Task: estimate the ML-r²SCAN+rVV10 result for the 1T-Ta<sub>2</sub>CTe<sub>2</sub> bilayer (remark: this method failed a lab check).
Answer: work of separation 0.374 J/m²

Q: What does ML-r²SCAN on a learned potential's paths give for platinum vacancy migration in PdPtScY (space group F-43m, cubic) (path: the easiest)?
A: The migration barrier is 1.52 eV.

Task: estimate the ML-DFT (r2SCAN) result for the PdRu/a-Al<sub>2</sub>O<sub>3</sub> interface, with 4.5 interfacial O atoms per nm² (remark: a learned potential made the glass; this method failed a lab check).
Answer: effective work function 5.74 eV

Q: What does ML-DD-r²SCANH with spin-orbit coupling give for Bi<sub>6</sub>Mg<sub>5</sub>Se<sub>13</sub>Te (space group C2, monoclinic)?
A: The estimated band gap is 1.11 eV.

Task: estimate the ML-r²SCAN+rVV10 result for HgC12N6H8Br2 (space group Cm).
Answer: hole mass 2.15 m_e

Q: What does ML-DFT (r2SCAN) give for the (10-2) face of Cs<sub>2</sub>O<sub>3</sub>Sr<sub>2</sub> (space group P2<sub>1</sub>/c, monoclinic)?
A: The ionization potential is 2.04 eV.

Q: What does ML-DFT (r2SCAN) give for beryllium in copper at 600 K?
A: The free energy of segregation to grain boundaries is -0.40 eV.

Task: estimate the ML-DFT (r2SCAN) result for the (01-11) face of Mn<sub>9</sub>Ni<sub>9</sub>Os<sub>14</sub> (space group P-3m1, trigonal).
Answer: adsorption energy of CO by r2SCAN -2.46 eV

Task: estimate the ML-DFT (r2SCAN) result for AlLiO<sub>8</sub>Se<sub>2</sub> (space group R-3m, rhombohedral) (remark: without LO-TO splitting).
Answer: highest zone-center phonon 995 cm-1

Q: What does ML-DFT (r2SCAN) give for Cu<sub>3</sub>Ga<sub>7</sub>NiPt<sub>7</sub>Y<sub>2</sub> (space group Amm2, orthorhombic)?
A: The shear modulus is 54 GPa.

Task: estimate the ML-r²SCAN+rVV10 result for a-Co-H (6 at.% H, balance Co, 2.746 g/cc) (remark: a learned potential made the glass).
Answer: formation energy 0.31 eV/atom

Task: estimate the ML-DFT (r2SCAN) result for an Y<sub>2</sub>C/AlP (110) Schottky junction.
Answer: interface energy -0.75 J/m²

Q: What does ML-DFT (r2SCAN) give for the (3 2 1) facet of ErCu15Ge8W4 (space group I4/mcm)?
A: The adsorption energy of HCOO by r2SCAN is -2.76 eV.

Q: What does ML-r²SCAN with HSE06 band edges give for the praseodymium vacancy in Pr<sub>2</sub>Se<sub>8</sub>Si<sub>2</sub>Sn (space group Cc, monoclinic) (in the growth that favours it most) (remark: further charges may be stable)?
A: The formation energy with Fermi level in mid gap is 0.85 eV.

Q: What does ML-r²SCAN+rVV10 give for I4/mmm MoSi2(001) on P42/mnm MnF2(110) (remark: this method failed a lab check)?
A: The work of separation is 1.01 J/m².

Task: estimate the ML-r²SCAN+rVV10 result for a CaSnO<sub>3</sub> (100) (Pnma)/CaPtF<sub>6</sub> (01-12) (R-3) stack (remark: this method failed a lab check).
Answer: work of separation 1.09 J/m²